According to an ML model of an optimally tuned hybrid with spin-orbit coupling, Hg2ZnSe3 (R3, no. 146) has a predicted band gap of 0.69 eV.
According to ML-G0W0 with spin-orbit coupling, HfLa2O5 (P2_1/c, no. 14) has a predicted band gap of 6.06 eV.
At the ML-HSE06 level, C17H13NO4 (P2_1, no. 4) shows a predicted band gap of 3.49 eV.
According to ML-HSE06, LaNbO3(SeO3) (P-1, no. 2) has a predicted band gap of 4.80 eV.